{"compound": "GeVI4", "space_group": "C2/m, No. 12", "method": "ML-r²SCAN", "effective mass (holes) [m_e]": 1.96}
{"compound": "Cs2BaSrBr6", "space_group": "P21/c", "method": "ML-r²SCAN", "effective mass (holes) [m_e]": 7.3}
{"compound": "SrAl2As2O7", "space_group": "R-3c, No. 167", "method": "ML-r²SCAN", "effective mass (holes) [m_e]": 6.9}
{"compound": "RbLaH2PbF8", "space_group": "Pmm2, No. 25", "method": "ML-r²SCAN", "effective mass (holes) [m_e]": 3.9}
{"compound": "C2H5Cs2FO5S2", "space_group": "P21/c", "method": "ML-r²SCAN+rVV10", "effective mass (holes) [m_e]": 22.3}
{"compound": "Sn2H2TeSe", "space_group": "P6322", "method": "ML-r²SCAN", "effective mass (holes) [m_e]": 0.40}
{"compound": "Li4Al7Ag4BiS16", "space_group": "P21, No. 4", "method": "ML-r²SCAN, averaged at 300 K, over all directions", "mean hole effective mass mh* [m_e]": 3.13}
{"compound": "Gd6CrO12", "space_group": "R-3, No. 148", "method": "ML-r²SCAN", "effective mass (holes) [m_e]": 4.1}
{"compound": "CsNaSeO3·2H2O", "space_group": "P1", "method": "ML-r²SCAN", "effective mass (holes) [m_e]": 6.4}
{"compound": "Ac3La2Nd3Ti6O24", "space_group": "C2/c, No. 15", "method": "ML-r²SCAN", "effective mass (holes) [m_e]": 3.7}
{"compound": "LaCrOS2", "space_group": "Pnma, No. 62", "method": "ML-r²SCAN", "effective mass (holes) [m_e]": 1.15}
{"compound": "Na5AuAs2", "space_group": "R-3m, No. 166", "method": "ML-r²SCAN", "effective mass (holes) [m_e]": 0.89}
{"compound": "LiNiTe2O8", "space_group": "P-1", "method": "ML-r²SCAN+U", "effective mass (holes) [m_e]": 3.5}
{"compound": "C4H6AuClN2", "space_group": "P-1, No. 2", "method": "ML-r²SCAN+rVV10", "effective mass (holes) [m_e]": 2.69}
{"compound": "K3Na2GaO4", "space_group": "P21/c, No. 14", "method": "ML-r²SCAN", "effective mass (holes) [m_e]": 16.2}
{"compound": "MgCrSO6", "space_group": "P-31c, No. 163", "method": "ML-r²SCAN+U", "effective mass (holes) [m_e]": 4.7}